Machine-learning estimates, not calculations

P63/mmc Er (0001)/I4/mmm MoSi2 (001) / surrogate r2SCAN+rVV10 / work of separation 3.82 J/m²